Estimated by a model fitted to DFT

Crystal, Functional, Remark, Ideal work of separation [J m⁻²]
cubic FeNi3(100)/rhombohedral CsICl2(10-11), surrogate r2SCAN+rVV10, this method failed a lab check: work of separation, 1.91
tetragonal CoGa3(100)/monoclinic ZrTe3(001), surrogate r2SCAN+rVV10, -, 0.88
Cmcm CrB(021) on I4/mmm ZrH2(101), surrogate r2SCAN+rVV10, -, 4.07
antiperovskite Ti3InN(100)/hexagonal Zr5Si3(10-10), surrogate r2SCAN+rVV10, -, 3.47
orthorhombic Pd7Se4(100)/orthorhombic Y3Ge4(001), surrogate r2SCAN+rVV10, -, 2.93
Fm-3m Pd(100) on Pm-3m PrHg(110), surrogate r2SCAN+rVV10, -, 3.82
Fe(110) on YPO4(100) (zircon structure), surrogate r2SCAN+rVV10, this method failed a lab check: a work of adhesion's change between two substrates, 1
cubic DyH2(111)/tetragonal Zr2Ni(110), surrogate r2SCAN+rVV10, -, 2.2
L12 VRh3(110)/rutile CoF2(100), surrogate r2SCAN+rVV10, this method failed a lab check: work of separation, 1.73
trigonal La2O2S(01-11)/monoclinic ZnAs2(100), surrogate r2SCAN+rVV10, -, 0.52
I41/a CaZnF4(001) on Fd-3m Si(110), surrogate r2SCAN+rVV10, -, 1.18
bcc Nb(111)/antiperovskite Ti3InN(111), surrogate r2SCAN+rVV10, -, 3.58